Please note that all values here are machine-learned estimates of the indicated method's results, not actual calculations or measurements. Some random noise has been added.

Evaluating the segregation energy (minimum dopant energy over interface sites minus its energy within the semiconductor) for interstitial gold in the interfacial region of YGe/silicon(111) (remark: an idealized interface) with ML-predicted DFT (r2SCAN) gives -3.7 eV.
Using ML-predicted DFT (r2SCAN), we find that the interfacial segregation energy for the iron interstitial sitting between the chromium monogermanide (FeSi type) film and the silicon(111) surface (remark: an idealized interface) is about -2.3 eV.
Next is a Te substitutional neighboring a Cd substitutional in Si (silicon), where ML-predicted hybrid DFT (HSE06) puts the pair binding energy (neutral pair from neutral constituents, energy released on pairing) at 2.7 eV.
The entry for the v_Ga-Auᵢ associate in zinc-blende GaSb records the ML-predicted hybrid DFT (HSE06) association energy (neutral defects, positive if bound) as 2.50 eV.
Modelling a film of tungsten(110) on Si-terminated titanium silicon carbide (0001) with 1.1e15 atoms/cm² of fluorine at the interface (remark: this method has passed no lab check, and failed one on pairs that react) with ML-predicted r²SCAN+rVV10, one finds that the relaxed separation energy per unit area is about 1.4 J m-2.
Q: What is the ML-predicted DFT (r2SCAN) relaxed work of separation (cost per unit area of detaching the film, with the impurity on the more favourable face) for the interface between rhodium(111) and α-silicon nitride-type silicon nitride (0001) containing nitrogen at a coverage of 1/3 ML (remark: not checked against measurements)? A: 2.25 J m-2.
At the ML-predicted r²SCAN+rVV10 level, the relaxed work of separation for the interface between lanthanum(111) and tantalum monoboride (111) containing 8.8e14 chlorine atoms per square centimetre (remark: this method has passed no lab check, and failed one on pairs that react) is 1.1 J m-2.
Result for interstitial boron at the plane of contact between NiGa (CsCl type) and germanium(100) (remark: an idealized interface), ML-predicted DFT (r2SCAN) level, interface segregation energy (referenced to the dopant inside the semiconductor, negative if the best interface site attracts it): about -3.1 eV.
Next is niobium nitride (001) coated with gold(111), with 2.8e14 atoms/cm² of fluorine at the boundary (remark: this method has passed no lab check, and failed one on pairs that react), where ML-predicted r²SCAN+rVV10 puts the relaxed separation work (lower of the values for leaving the impurity on the film or on the substrate) at 0.81 J m-2.
The ML-predicted hybrid DFT (HSE06) number for the complex binding energy for neutral defects (positive means attraction) of the (Ba$_{\mathrm{Ge}}$–Mo$_{\mathrm{i}}$) defect complex in diamond-cubic Ge is 2.3 eV.
At the ML-predicted hybrid DFT (HSE06) level, the binding energy (energy released on pairing) for neutral defects for Ag on Ge's site next to Au on Si's site in zinc-blende SiGe (F-43m, an ordered alloy) is 0.6 eV.
This section concerns the chromium interstitial bound to the Se2V cluster in α-Ge, whose trapping energy (energy released when the neutral cluster binds one more neutral interstitial) in ML-predicted hybrid DFT (HSE06) is 2.4 eV.
The entry for the tin(100)/W-terminated tungsten carbide (0001) junction incorporating 8.0 atoms/nm² of fluorine (remark: not checked against measurements) records the ML-predicted DFT (r2SCAN) relaxed work of separation as 0.7 J m-2.
With the ML-predicted DFT (r2SCAN) functional, the solute segregation energy (energy with the dopant at its preferred interface site less that with it in the semiconductor) for a substitutional aluminum atom at the SiGe(110) face beneath a layer of NiGa (remark: an idealized interface) works out to -0.87 eV.
At the ML-predicted DFT (r2SCAN) level, the segregation energy per dopant atom for selenium at a site normally held by Ge placed at the palladium silicide (Fe2P type)-on-germanium(111) interface (remark: an idealized interface) is about -2.3 eV.
We report the ML-predicted r²SCAN+rVV10 film-substrate work of separation (including relaxation, with the impurity remaining on the surface where it is more stable) for the interface between tungsten(110) and quartz-type silica(0001) containing oxygen at a dose of 8.5e14 cm^-2 (remark: this method failed a lab check: a work of adhesion's change between two substrates) as 0.40 J m-2.
For the pair binding energy (neutral defects, energy cost of separating the pair) for Sb on O's site next to Se on O's site in cubic Sc2O3 (Ia-3), the ML-predicted hybrid DFT (HSE06) value is 0.2 eV.
